Estimates, from a fitted model

Columns: ML-estimated Poisson coefficient; ML-estimated modulus of compression [GPa]; ML-estimated Debye temperature Θ_D [K]
Na2ZrH6O6: 0.26 36 439
Sr(HO)2 (P-3m1, No. 164): 0.24 31 335
Hf4InN3: 0.25 210 373
F2: 0.27 4.0 157
SrY2Al2Se7: 0.27 44 240
GaSiS3: 0.26 36 273
EuAgSn: 0.26 49 215
I4/mcm Mo5SnP2: 0.31 220 384
ZrSn3: 0.31 80 262
Sc3Fe2Ge6: 0.25 110 357
Lu4W3C4: 0.25 190 344
Ir2O: 0.34 290 301
ZnP4Pt: 0.24 140 441
Fe2S3 (iron(III) sulfide): 0.25 62 376
Zr7C8: 0.19 220 710